These calculated values have been blurred a little, so none is exact.

With exchange and correlation described by approximate DFT (r2SCAN), the 3D migration barrier for sodium interstitial migration in 3C-SiC (q = +1) is about 2.44 eV.
When cobalt interstitial migration in θ-Al2O3 (q = 0, unpaired electrons: 1) is treated with approximate DFT (r2SCAN), the upper bound on the 3D migration barrier is 2.5 eV.
For substitutional Al on the Ga or In site at the In0.5Ga0.5As/InP(001) heterointerface (incorporated dose: 1.43x10^14 at/cm2), the ΔE_seg (In0.5Ga0.5As bulk → interface) at the approximate hybrid DFT (HSE06) level of theory is -0.2 eV.
Our approximate hybrid DFT (HSE06) estimate of the metastable (−3/−4) charge transition level above the VBM for the Zr_Hf–Va_Hf complex in monoclinic HfO2 (remark: Zr_Hf–v_Hf(-4) may not be converged) is 2.30 eV.
Property: mean segregation energy ΔE_seg per point defect; system: the S-doped Cu Σ11(113) GB (tight substitutional site); approximate r²SCAN (Ansatz, on a learned potential's structure, mesh ang: 32) value: about 0.19 eV.
The band offset CBM(Mo0.25W0.75S2) − CBM(SiH) obtained with approximate r²SCAN+rVV10 with HSE06 band edges for the W0.75Mo0.25S2/SiH vdW heterojunction is about -1.8 eV.
Turning to Au(111)/NbSi2(11−21) (C40 structure), the approximate r²SCAN+rVV10 work of interfacial separation per unit area amounts to about 2.56 J/m2.
Within the approximate DFT (r2SCAN) approximation, the migration barrier in the (0 0 1) plane for argon interstitial migration in 4H-SiC (q = 0) (remark: At the highest saddle the closed shell isn't the lowest electronic state) takes the value 2.30 eV.
For reference, the approximate r²SCAN (VASP, relaxed) segregation energy relative to the bulk for sample 9 of the contact of amorphous Ti0.50Si0.50 on silicon with Si replaced by B at plane 4, site 1 (4 Si neighbours) is -0.8 eV.
The value we adopt for the approximate r²SCAN+rVV10 with HSE06 band edges band offset CBM(LaScO3) − CBM(BP) of the orthorhombic LaScO3(100)/cubic BP(110) interface is 1.2 eV.
The approximate DFT (r2SCAN) segregation energy from bulk Si for F_i at the Si/Si0.75Ge0.25(001) heterointerface (incorporated dose: 0.83x10^14 at/cm2) (remark: the alloy is an ordered stand-in) is about 0.01 eV.
What does approximate hybrid DFT (HSE06) give for the metastable (−2/−3) charge transition level below the CBM of the Al_Zr–Ca_Zr complex in monoclinic ZrO2 (P2_1/c)? about 3.05 eV.
Approximate hybrid DFT (HSE06) | Cl migration by the interstitial mechanism in ZnTe (F-43m, zinc-blende, charge +1) (remark: The final single points moved r2SCAN's barrier by -0.15 eV, so it depends on the k-points, or on which electronic state a run finds) | 3D migration barrier | 0.71 eV
At the approximate hybrid DFT (HSE06) level, the pair binding energy for Fermi energy at mid-gap (> 0 is attractive) for the Al_Ti–H_i complex in tetragonal TiSrO3 (I4/mcm) (remark: sensitive to the host's soft mode; the perfect host can distort, which the reference lacks) is about 0.11 eV.
Our approximate DFT (r2SCAN) estimate of the metastable (−1/−2) charge transition level above the VBM for the Si_Y–Va_O complex in cubic Y2O3 is about 4.39 eV.
For the pair binding energy for neutral defects (> 0 is attractive) for the Si_Hf–Va_O complex in polar orthorhombic HfO2 (Pca2_1), the approximate hybrid DFT (HSE06) value is about 0.22 eV.
For the interface separation energy for the tetragonal MoSi2(001)/TaN(10-10) [P-6m2] interface, the approximate r²SCAN+rVV10 value is 2.27 J/m2.
The unrelaxed work of adhesion for a crystalline Cr electrode on Al2O3, with 4.5 O/nm² at the interface (remark: a learned potential made the glass), according to approximate DFT (r2SCAN), is about 1.91 J/m2.
